Neural-network predictions for materials that may not exist:

| compound | symmetry | functional | remark | top optical phonon [cm⁻¹] |
|---|---|---|---|---|
| BaHgCr2O8 | P21/c | ML-r2SCAN meta-GGA | without LO-TO splitting | 982 |
| LiSi10N4H4S4Cl2 | P-1 | ML-r²SCAN+rVV10 | without LO-TO splitting | 2383 |
| Ag3 Co1 O8 Pd3 | Pmna, orthorhombic | ML-r²SCAN+U | without LO-TO splitting | 623 |
| LuCuS2 | P3m1 | ML-r2SCAN meta-GGA | without LO-TO splitting | 343 |
| O12 S1 Se2 Sn15 | P21212, orthorhombic | ML-r²SCAN+rVV10 | without LO-TO splitting | 608 |
| Ag3 Hf1 Li1 Te4 | P-43m, cubic | ML-r²SCAN+rVV10 | without LO-TO splitting | 265 |
| Be2GaPoWSe4 | I-42d | ML-r2SCAN meta-GGA | without LO-TO splitting | 519 |
| Gd5 Nd3 Sm6 Tb10 | P-6m2, hexagonal | ML-r2SCAN meta-GGA | without LO-TO splitting | 136 |
| Cu13 Ge3 Se16 W1 | P-43n, cubic | ML-r2SCAN meta-GGA | without LO-TO splitting | 277 |
| Zn3MoN4 | Pmn21 | ML-r2SCAN meta-GGA | without LO-TO splitting | 860 |
| Ag3 Co2 In6 Pd1 Se16 | C2/m, monoclinic | ML-r2SCAN meta-GGA | without LO-TO splitting | 239 |
| F2 Fe3 O6 Te2 | C2/m, monoclinic | ML-r²SCAN+rVV10 | without LO-TO splitting | 782 |
| As1 Cs1 O8 Se2 | C2/m, monoclinic | ML-r²SCAN+U | without LO-TO splitting | 969 |
| Br5 Co1 Cs3 | I4/mcm, tetragonal | ML-r²SCAN+U+rVV10 | without LO-TO splitting | 240 |
| Ti2PtO5 | C2/c | ML-r²SCAN+U | without LO-TO splitting | 761 |
| Fr2LiTaS4 | C2/c | ML-r²SCAN+rVV10 | without LO-TO splitting | 478 |
| As2 Mg1 O2 Y2 Zn1 | P-4m2, tetragonal | ML-r2SCAN meta-GGA | without LO-TO splitting | 507 |
| C14H30N2O14 | P-1, triclinic | ML-r2SCAN meta-GGA | without LO-TO splitting | 3458 |
| Cl2 I1 Li2 Na1 O6 | P42/ncm, tetragonal | ML-r2SCAN meta-GGA | without LO-TO splitting | 933 |
| In1 O4 Pd1 | P-1, triclinic | ML-r²SCAN+U | without LO-TO splitting | 720 |
| C1 Cl1 Cu1 K1 O3 | Pmc21, orthorhombic | ML-r2SCAN meta-GGA | without LO-TO splitting | 1580 |
| Al5 Ge2 Li1 S12 | Pm, monoclinic | ML-r²SCAN+rVV10 | without LO-TO splitting | 519 |
| AgNiIrF6 | P-31c | ML-r²SCAN+U | without LO-TO splitting | 534 |
| Al2 I1 La1 O4 | C2, monoclinic | ML-r2SCAN meta-GGA | without LO-TO splitting | 853 |